Estimates for ideal, clean interfaces

1. TaN(10-10) (P-6m2)/tetragonal CoGa3(001) interface: surrogate r2SCAN+rVV10 work of separation 2 J/m2
2. P-4m2 InGaAs2(100) [zincblende (110)] on C2/m BaBiO3(10-1): surrogate r2SCAN+rVV10 work of separation 1.66 J/m2
3. CaFe2O4-type SrY2O4(001)/cubic KMgF3(110) interface: surrogate r2SCAN+rVV10 work of separation 1.15 J/m2
4. Fm-3m ThSe(100) on P63/mmc YSF(10-10): surrogate r2SCAN+rVV10 (remark: this method failed a lab check: work of separation) work of separation 0.55 J/m2
5. cubic LuS(100)/rhombohedral PdCoO2(0001) interface: surrogate r2SCAN+rVV10 work of separation 4.93 J/m2
6. tetragonal ZnGeAs2(110)/orthorhombic BaCO3(001) interface: surrogate r2SCAN+rVV10 work of separation 0.32 J/m2
7. Fm-3m TbTe(100) on Fm-3m NaCl(100): surrogate r2SCAN+rVV10 (remark: this method failed a lab check: work of separation) work of separation 0.23 J/m2
8. P63/mcm Zr5Si3(0001) on F-43m InP(111)B: surrogate r2SCAN+rVV10 (remark: this method failed a lab check: work of separation) work of separation 3.02 J/m2
9. rhombohedral GeTe(11-20)/hexagonal MoS2(0001) interface: surrogate r2SCAN+rVV10 work of separation 0.32 J/m2
10. Fm-3m Ag(100) on P63/mmc AuSn(10-11): surrogate r2SCAN+rVV10 work of separation 1.71 J/m2
11. Pm-3m Fe4N(111) on R-3 CaSnO3(0001): surrogate r2SCAN+rVV10 (remark: this method failed a lab check: work of separation) work of separation 1.28 J/m2
12. hcp Tl(10-10)/tetragonal HfSiS(001) interface: surrogate r2SCAN+rVV10 work of separation 0.53 J/m2
13. hexagonal PtSb(10-11)/fcc Pb(111) interface: surrogate r2SCAN+rVV10 work of separation 1.69 J/m2
14. orthorhombic BaZnF4(010)/tetragonal BaTiO3(100) interface: surrogate r2SCAN+rVV10 work of separation 1.12 J/m2
15. defect chalcopyrite ZnIn2Se4(100)/cubic SiGe(110) interface: surrogate r2SCAN+rVV10 work of separation 1.11 J/m2
16. ZnWO4(010) (wolframite type)–Pt(001) interface: surrogate r2SCAN+rVV10 (remark: this method failed a lab check: a work of adhesion's change between two substrates) work of separation 0.85 J/m2
17. tetragonal NiF2(100)/rhombohedral CsICl2(10-11) interface: surrogate r2SCAN+rVV10 work of separation 0.25 J/m2
18. P4/mmm Sr2Nb5O9(001) on F-43m Li2AgSb(100): surrogate r2SCAN+rVV10 (remark: this method failed a lab check: work of separation) work of separation 1.37 J/m2
19. fcc Al(110)/hexagonal Si3N4(10-10) interface: surrogate r2SCAN+rVV10 (remark: this method failed a lab check: work of separation) work of separation 2.81 J/m2
20. hexagonal Ta2AlC(0001)/rhombohedral Ba2NF(0001) interface: surrogate r2SCAN+rVV10 (remark: this method failed a lab check: work of separation) work of separation 1.43 J/m2
21. tetragonal MnAl(001)/hexagonal GaN(10-10) interface: surrogate r2SCAN+rVV10 (remark: this method failed a lab check: work of separation) work of separation 2.52 J/m2
22. hexagonal Ta3AlC2(0001)/rock-salt NaI(110) interface: surrogate r2SCAN+rVV10 (remark: this method failed a lab check: work of separation) work of separation 1.02 J/m2
23. orthorhombic HfSi(001)/trigonal SrMg2As2(0001) interface: surrogate r2SCAN+rVV10 (remark: this method failed a lab check: work of separation) work of separation 1.37 J/m2
24. bcc W(100)/hexagonal Nb2GaC(0001) interface: surrogate r2SCAN+rVV10 work of separation 5.32 J/m2
25. L10 MnPt(110)/orthorhombic CuTe(001) interface: surrogate r2SCAN+rVV10 work of separation 1.29 J/m2
26. monoclinic Ni3Sn4(100)/cubic AuZn(111) interface: surrogate r2SCAN+rVV10 work of separation 2.54 J/m2
27. trigonal Si3N4(10-10)/fluorite ThO2(110) interface: surrogate r2SCAN+rVV10 work of separation 2.24 J/m2
28. tetragonal ZnP2(001)/ferroelectric orthorhombic ZrO2(110) interface: surrogate r2SCAN+rVV10 work of separation 1.2 J/m2
29. body-centered tetragonal In(101)/perovskite CaSnO3(010) interface: surrogate r2SCAN+rVV10 (remark: this method failed a lab check: work of separation) work of separation 1.14 J/m2
30. cubic TiIr3(110)/monoclinic Bi2In4S9(001) interface: surrogate r2SCAN+rVV10 (remark: this method failed a lab check: work of separation) work of separation 2.77 J/m2
31. Cmcm TiSi2(010) on Fm-3m CaS(100): surrogate r2SCAN+rVV10 (remark: this method failed a lab check: work of separation) work of separation 0.89 J/m2
32. cubic PtSn2(110)/cubic ScS(100) interface: surrogate r2SCAN+rVV10 work of separation 1.13 J/m2